# Surrogate-model predictions for known or invented materials (not simulated directly)

With ML-r2SCAN+rVV10 with HSE06 band edges, we obtain for Cd(0001) on SiO2(101) (α-cristobalite structure) a barrier height Φ$_{Bn}$ of 3.33 eV.
Calculations on Ba2PdC4 [I4/mmm] with ML-DFT-PBEsol yield a rigidity modulus of 22.3 GPa.
With an ML model of a dielectric-dependent hybrid with spin–orbit coupling, we obtain for the CaTi$_{0.5}$Sn$_{0.5}$O$_3$–Y$_{0.5}$La$_{0.5}$ScO$_3$ heterointerface on a (001) K$_{0.5}$Ag$_{0.5}$Ta$_{0.5}$Nb$_{0.5}$O$_3$ substrate (remark: this method failed a lab check) a CBM of La$_{0.5}$Y$_{0.5}$ScO$_3$ relative to CaSn$_{0.5}$Ti$_{0.5}$O$_3$ of 1.66 eV.
Calculations on BiAuSn [I4/mmm, tetragonal] with ML-r2SCAN+rVV10 yield a Drude plasma energy ħΩ_p of 6.97 eV.
With ML-r2SCAN+rVV10, we obtain for the ThLiSb$_2$ (001) surface [I4/mmm, tetragonal] a work function Φ of 3.67 eV.
With ML-DFT-r2SCAN, we obtain for a-HfO$_2$ with a crystalline AgPd overlayer (remark: a learned potential made the glass) a work of adhesion W$_{ad}$ for rigid separation of 0.80 J/m2.
Calculations on the interface between WRh$_3$ and Ge(111) with ML-DFT-r2SCAN yield a specific interfacial energy of 0.22 J/m2.
With ML-DFT-r2SCAN, we obtain for amorphous Co61Si37W2 (remark: a learned potential made the glass; the modulus is about 15% above a fully relaxed glass's) a modulus of elasticity of 193 GPa.
With ML-r2SCAN with HSE06 band edges, we obtain for substitutional Li on the Cd site in Ni$_7$CdO$_8$ [Cm, monoclinic] (growth conditions most conducive to defect formation) (remark: further charges may be stable) a defect formation energy E^f for a mid-gap Fermi level of -0.81 eV.
With ML-r2SCAN+rVV10, we obtain for the MgLi$_2$Si (110) surface [P$\bar{4}$3m, cubic] a γ$_{surf}$ of 0.88 J/m2.
With ML-DFT-r2SCAN, we obtain for the interface between TiC and Cd$_2$SeTe(110) a specific interfacial energy of 0.75 J/m2.
With ML-DFT-r2SCAN, we obtain for LaZr2SiTe2 [P-4m2] a bulk modulus of 80 GPa.
Calculations on a neutral La vacancy in La$_4$SrN$_5$ [Immm, orthorhombic] (at the La-rich extreme) with ML-DFT-r2SCAN yield an E$_{form}$ of 6.66 eV.
Calculations on the calcium titanium oxide (100) surface [Pnma, orthorhombic] (from the bulk band edges) with ML-DFT-HSE06 yield a valence band maximum below the vacuum level of 7.56 eV.
Calculations on W$_3$Co$_{23}$V$_3$Mn$_3$ [P$\bar{6}$m2, hexagonal] with ML-DFT-r2SCAN yield a formation energy per atom of 0.01 eV atom⁻¹.
Calculations on the AlP$_{0.5}$As$_{0.5}$–Ga$_{0.6875}$In$_{0.3125}$P heterointerface on a (001) ZnSe substrate with ML-HSE06 with spin–orbit coupling (remark: this method failed a lab check) yield a CBM of In$_{0.3125}$Ga$_{0.6875}$P relative to AlAs$_{0.5}$P$_{0.5}$ of 0.37 eV.
Calculations on Hf$_5$Mn$_6$S$_{16}$ [I4/mmm, tetragonal] with ML-r2SCAN+rVV10 yield a hole effective mass of 1.81 mₑ.
With ML-DFT-HSE06, we obtain for substitutional O on the As site in BaLiAs [P$\bar{6}$m2, hexagonal] (remark: further charges may be stable) a (0/+) defect level above the top of the valence band of 1.14 eV.
With ML-DFT-HSE06, we obtain for B$_5$H$_{10}$BrN$_3$O [P$\bar{1}$, triclinic] a predicted E$_{gap}$ of 5.70 eV.
Calculations on the Mn–W exchange defect in MnW$_4$Nb$_5$ [P4/mmm, tetragonal] (charge: 0) with ML-DFT-r2SCAN yield an antisite pair formation energy (nearby sites) of -0.19 eV.
With ML-r2SCAN+rVV10, we obtain for amorphous Se$_{48}$Sb$_{27}$Ge$_{14}$S$_{11}$ (remark: a learned potential made the glass) a modulus of elasticity of 18.6 GPa.
With an ML model of the study of adsorption in HSE06+D4 (starting from r2SCAN's structures), we obtain for the TiMnCu$_2$ (110) surface [Fm$\bar{3}$m, cubic] an E$_{ads}$(O) from HSE06+D4 of -2.35 eV.
Calculations on Ir$_3$Ni$_2$CuFe$_3$S$_{12}$ [P$\bar{4}$3m, cubic] with ML-DFT-HSE06 yield a predicted E$_{gap}$ of 0.30 eV.
Calculations on amorphous Zr$_{0.37}$La$_{0.36}$Hf$_{0.27}$O$_{1.64}$N$_{0.12}$ with ML-DFT-r2SCAN (remark: a learned potential made the glass) yield a static relative permittivity of 23.7.